LiBH3 (C2/m)
functional: ML-DFT-r2SCAN
mean lattice thermal conductivity with one isotope of each element at 300 K by the Boltzmann equation in r2SCAN: 3.5 W/(m K)

ZnMgGe (2 0 3) surface (No. 62)
functional: ML-r2SCAN+rVV10
surface energy: 0.87 J/m²

ScAs/O-terminated diamond(001) interface
functional: ML-DFT-r2SCAN
interface energy: -3.93 J/m²

Sc15Co2Ir (Pm-3), (111) surface
functional: ML-DFT-r2SCAN
surface energy: 1.33 J/m²

PtPd5Mn4 (No. 12)
functional: ML-DFT-r2SCAN
bulk modulus: 153 GPa

amorphous SiO2/HfO2 with an oxide layer of 75% Th and 25% Ga
functional: ML-DFT-r2SCAN
remark: a learned potential made the glass; this method failed a lab check; the HfO2 is largely crystalline
threshold shift: -0.291 V

ordered Mg0.25Zn0.75O (No. 31), carriers: holes
functional: ML-HSE06 with spin-orbit coupling where it matters, averaged at 300 K, over all directions
mean hole mass in HSE06: 2.18 mₑ

TaZr2C2 (10-10) surface (No. 164)
functional: ML-DFT-r2SCAN
surface energy: 2.43 J/m²